Estimated by a model fitted to DFT

a cubic HoTe(100)/hexagonal V$_{2}$AlC(0001) junction was studied in surrogate r²SCAN+rVV10, where its work of separation equals 2.35 J/m².
Within surrogate r²SCAN+rVV10, a CsCl-type VTc(100)/orthorhombic SiSe$_{2}$(010) junction (remark: this method failed a lab check: work of separation) is found to have a work of separation of 2.41 J/m².
a cubic CuCl(100)/SiO$_{2}$(001) (P4$_{3}$2$_{1}$2) junction was studied in surrogate r²SCAN+rVV10, where its work of separation equals 1.98 J/m².
Within surrogate r²SCAN+rVV10, a cubic TaN(100)/tetragonal Nb$_{4}$N$_{5}$(100) junction is found to have a work of separation of 2.51 J/m².
Within surrogate r²SCAN+rVV10, an orthorhombic Ag$_{3}$Sn(001)/cubic MgPd(111) junction is found to have a work of separation of 2.39 J/m².
Pmmn RuB2(100) on P-3m1 Mg3Sb2(0001) was studied in surrogate r²SCAN+rVV10 (remark: this method failed a lab check: work of separation), where its work of separation equals 1.93 J/m².
Within surrogate r²SCAN+rVV10, an orthorhombic ZrSi(001)/hexagonal CuS(0001) junction is found to have a work of separation of 2.21 J/m².
Within surrogate r²SCAN+rVV10, an orthorhombic BiVO$_{4}$(010)/trigonal La$_{2}$O$_{3}$(01$\bar{1}$1) junction is found to have a work of separation of 1.08 J/m².
an orthorhombic CaBr$_{2}$(110)/cubic GaN(110) junction was studied in surrogate r²SCAN+rVV10, where its work of separation equals 0.46 J/m².
a face-centered cubic Rh(111)/tetragonal CrO$_{2}$(101) junction was studied in surrogate r²SCAN+rVV10, where its work of separation equals 2.42 J/m².
a hexagonal NdGa$_{2}$(10$\bar{1}$1)/tetragonal Pd$_{4}$Se(100) junction was studied in surrogate r²SCAN+rVV10, where its work of separation equals 3.55 J/m².
Within surrogate r²SCAN+rVV10, P42/nmc ZrO2(100) on Pbcn Rh2O3(010) is found to have a work of separation of 1.56 J/m².